amorphous Y44Se40Al16 oxynitride with 32% N was studied in ML-r2SCAN+rVV10 (remark: a learned potential made the glass), where its mass per unit volume equals 4.79 g/cm³. A neutral Ir vacancy in Mg4IrIn [C2/c] (Ir-rich) was studied in ML-r²SCAN, where its formation energy equals 1.93 eV. AlV on a-HfSiO4 was studied in ML-r²SCAN (remark: a learned potential made the glass), where its work per unit area to separate the interface without relaxation equals 1.08 J m-2. Within ML-r²SCAN, Ca2CuZn2N3 [P63/mmc, No. 194] is found to have a static k value of 16.0.